Q: What does ML-r2SCAN give for NbNiAl2 (P4/mmm)?
A: The density of electronic states at εF is 0.418 per eV per atom.

Task: estimate the ML-r2SCAN result for Sc2Rh5Ni2As (Pm-3m).
Answer: density of electronic states at εF 0.522 per eV per atom

Q: What does ML-r2SCAN give for Ti6Ni7Au16 (Fm-3m)?
A: The density of electronic states at εF is 0.635 per eV per atom.

Q: What does ML-r2SCAN give for K4Sr6Ca8Ge15Bi5Pt12 (I4mm)?
A: The density of electronic states at εF is 0.293 per eV per atom.

Q: What does ML-r2SCAN give for Ta2Cd9Cu8Si2Pt3 (P-3m1)?
A: The density of electronic states at εF is 0.297 per eV per atom.

Q: What does ML-r2SCAN+rVV10 give for PtPAu4 (C2/m)?
A: The density of electronic states at εF is 0.330 per eV per atom.

Q: What does ML-r2SCAN give for Pt5AsC2 (I4/mcm)?
A: The density of electronic states at εF is 0.403 per eV per atom.

Q: What does ML-r2SCAN give for Hf3Co6SiAu2 (P63/mmc)?
A: The density of electronic states at εF is 0.563 per eV per atom.

Task: estimate the ML-r2SCAN result for Sc2Ni4P3 (P-62m).
Answer: density of electronic states at εF 0.471 per eV per atom

Task: estimate the ML-r2SCAN result for BaPt (Pnma).
Answer: density of electronic states at εF 0.077 per eV per atom

Task: estimate the ML-r2SCAN result for Sc6InAl5 (P3m1).
Answer: density of electronic states at εF 0.434 per eV per atom

Task: estimate the ML-r2SCAN result for HfNbC2 (P4/mmm).
Answer: density of electronic states at εF 0.285 per eV per atom

Q: What does ML-r2SCAN give for Ag3Ge4 (C2/m)?
A: The density of electronic states at εF is 0.298 per eV per atom.

Task: estimate the ML-r2SCAN result for Sc3Ta4Mn3Nb2Rh6 (P-6m2).
Answer: density of electronic states at εF 0.559 per eV per atom

Task: estimate the ML-r2SCAN+rVV10 result for AsS (I4/mmm).
Answer: density of electronic states at εF 0.196 per eV per atom

Q: What does ML-r2SCAN give for BaMgAl (P21/m)?
A: The density of electronic states at εF is 0.692 per eV per atom.

Q: What does ML-r2SCAN give for VNi2Co (Pmmn)?
A: The density of electronic states at εF is 0.565 per eV per atom.

Q: What does ML-r2SCAN give for Sr2Mg4RuSi (Amm2)?
A: The density of electronic states at εF is 0.536 per eV per atom.

Task: estimate the ML-r2SCAN result for Mg3Ag2Al9 (Immm).
Answer: density of electronic states at εF 0.296 per eV per atom

Task: estimate the ML-r2SCAN+rVV10 result for Ba2GaBi6 (C2/m).
Answer: density of electronic states at εF 0.438 per eV per atom

Task: estimate the ML-r2SCAN result for AlIr3 (P63/mmc).
Answer: density of electronic states at εF 0.79 per eV per atom

Q: What does ML-r2SCAN+rVV10 give for Na2Yb2Hf2S5 (P4/mmm)?
A: The density of electronic states at εF is 0.373 per eV per atom.

Q: What does ML-r2SCAN+rVV10 give for Cu2FeMnS4 (Fddd)?
A: The density of electronic states at εF is 0.165 per eV per atom.

Q: What does ML-r2SCAN give for Eu4In8Sn7Ge (P2/m)?
A: The density of electronic states at εF is 0.406 per eV per atom.

Q: What does ML-r2SCAN give for Zr2PdNb (P63/mmc)?
A: The density of electronic states at εF is 0.92 per eV per atom.

Task: estimate the ML-r2SCAN result for Au4Zn4Ga3 (Immm).
Answer: density of electronic states at εF 0.293 per eV per atom

Task: estimate the ML-r2SCAN result for Ca10Si6F (I-42m).
Answer: density of electronic states at εF 0.578 per eV per atom

Q: What does ML-r2SCAN give for SmNb3GaSi3Ir (Pccm)?
A: The density of electronic states at εF is 0.399 per eV per atom.

Task: estimate the ML-r2SCAN result for Zn2Mo3Al (P4/mmm).
Answer: density of electronic states at εF 0.535 per eV per atom

Q: What does ML-r2SCAN give for NiPdGe (Pnma)?
A: The density of electronic states at εF is 0.284 per eV per atom.

Task: estimate the ML-r2SCAN result for La5Mg4Rh4 (I4/m).
Answer: density of electronic states at εF 0.631 per eV per atom

Task: estimate the ML-r2SCAN result for Mg4Sc6ZnInGa3Cu3 (C2).
Answer: density of electronic states at εF 0.461 per eV per atom